Predictions of a model fitted to DFT for known or invented materials (not simulated directly):

ML-r2SCAN with HSE06's shift run on In2O3-WO3-Lu2O3-SiO2 glass (molar ratio 50.8:27.4:10.5:11.3) (remark: a learned potential made the glass; this method failed a lab check) finished: predicted Tauc band gap = 3.52 eV
ML-r2SCAN run on HfZr2Ni2Ru3 (Amm2, #38) finished: incompressibility = 199 GPa
ML-r2SCAN run on Ca2Pd2Ag (C2/c, #15), single Ag ↔ Pd site swap, charge: 0 finished: formation energy of a close antisite pair = 0.19 eV
ML-r2SCAN run on Hf10Ru3Se6 (Pmmn, #59) finished: predicted energy gap = 0.00 eV